Machine-learning estimates, not calculations

ML-predicted HSE06 predicts that calcium in place of one zirconium atom next to a silicon atom occupying an oxygen site in monoclinic ZrO2 has a binding energy of the pair in charge state -3 of -0.15 eV. ML-estimated hybrid DFT (HSE06) gives the complex formed by oxygen at an interstitial site and vanadium at an interstitial site in zinc-blende SiGe (an ordered alloy) a pairing energy (O(i)^{0} + vanadium(i)^{0} ⇌ (O(i)–vanadium(i))^{0}, positive means attraction) of 0.57 eV. ML-HSE06 gives Se on the P sublattice with a single Sc atom replacing Ga as its nearest neighbour in 3C-GaP an energy released by the reaction Sc_Ga(0) + Se_P(+1) → Sc_Ga–Se_P(+1) of 0.15 eV. estimated HSE06 gives the Hf-on-Ge substitution immediately neighbouring the La-on-Ge substitution in alpha-quartz GeO2 (remark: shallow levels aren't counted) a (+2/+1) level measured from the valence band maximum of 0.41 eV. surrogate HSE06 predicts that P replacing an Al atom next to a vacancy on the N site in wurtzite AlN [P63mc] has a binding energy (positive if they attract) (between neutral defects) of 2.38 eV. surrogate HSE06 predicts that the In_O-Sn_Zn complex in crystalline InGaZnO4, with Ga and Zn ordered in rows (remark: shallow levels aren't counted) has a +5/+3 charge-state transition energy above the VBM of 1.23 eV. surrogate HSE06 predicts that the Ag_C-Cl_i complex in diamond has a complex binding energy for total charge -1 of 4.43 eV. ML-r2SCAN predicts that the Ru_C–V_C complex in the +2 charge state in 4H-SiC has a hopping barrier for long-range diffusion of 5.3 eV. surrogate HSE06 predicts that Zn on the Hf sublattice directly beside a single S atom replacing O in Hf0.5Zr0.5O2 in hafnia's polar orthorhombic form, with Hf and Zr in alternate (001) planes has a binding energy (attraction positive) for S_O(+6) + Zn_Hf(0) → S_O–Zn_Hf(+6) of 3.91 eV. surrogate HSE06 gives a single Hf atom replacing Al and K on the La sublattice side by side in rhombohedral LaAlO3 (remark: shallow levels aren't counted) a depth of the 0/-1 level below the CBM of 4.96 eV. surrogate HSE06 predicts that migration of interstitial zinc in Al2O3 [R-3c] (corundum, charge 0) has a migration enthalpy of 1.44 eV. ML-HSE06 gives oxygen in place of one nitrogen atom beside bromine at a nitrogen site in alpha-GaN (remark: shallow levels aren't counted) a +3/+1 charge-state transition energy above the VBM of 2.41 eV. ML-HSE06 predicts that C on Sn's site next to Ca on Sn's site in rutile SnO2 [P42/mnm] has a binding energy of the -1 complex of 1.44 eV. estimated HSE06 predicts that the La_Hf-Li_i complex in ferroelectric orthorhombic HfO2 has a stabilization energy of the pair in La_Hf(0) + Li_i(+1) → La_Hf–Li_i(+1) of 0.17 eV. ML-estimated HSE06 predicts that Lu on Ga's site next to Sn on Ga's site in β-Ga2O3 has a binding energy (positive if they attract) (Fermi level at mid-gap) of -0.04 eV. ML-predicted HSE06 predicts that a barium atom occupying a silicon site next to fluorine at an oxygen site in hafnon, HfSiO4 (remark: shallow levels aren't counted) has a ε(+3/+2) referenced to the valence band edge of 0.14 eV. ML-predicted r2SCAN gives mobile interstitial S in the +2 charge state in bixbyite Y2O3 a migration barrier of 1.61 eV. ML-estimated HSE06 predicts that a vacancy of Zn next to interstitial Cu in wurtzite ZnO [P63mc] has an association energy for v_Zn(-1) + Cu_i(+2) → v_Zn–Cu_i(+1) of 3.22 eV. estimated HSE06 gives a complex of Be in place of one Si atom and a Si atom at an interstitial site in α-quartz SiO2 [P3221] a binding energy at E_F = mid-gap of 5.09 eV. ML-predicted HSE06 predicts that Fe occupying one Mg site directly beside Sn on the Mg sublattice in MgO [Fm-3m] has an equilibrium binding energy at the valence band's top of -1.35 eV. surrogate HSE06 predicts that sodium at a tin site paired with a P_O substitution in litharge-type SnO (remark: shallow levels aren't counted) has an energy of the -1/-2 transition above the valence band top of 0.56 eV. estimated r2SCAN predicts that diffusing In interstitials carrying total charge +3 in CaF2 [Fm-3m] (fluorite-type) has a hopping barrier for long-range diffusion of 2.28 eV. estimated r2SCAN predicts that Co atom at an interstitial site [0] in zinc-blende CdTe has a migration enthalpy of 0.34 eV. estimated r2SCAN predicts that interstitial C, q = -2 in Y3Al5O12 (garnet) has a migration energy of 1.35 eV.